Machine-learning estimates, not calculations

* LiTaO3, +4 state of diffusing Sn interstitials, rhombohedral: ML-r2SCAN rate-limiting migration barrier 2.51 eV
* HfSiO4 (space group I41/amd), Ba(i) in the +2 charge state, zircon-type: ML-predicted HSE06 energy barrier for diffusion (excluding formation) 0.65 eV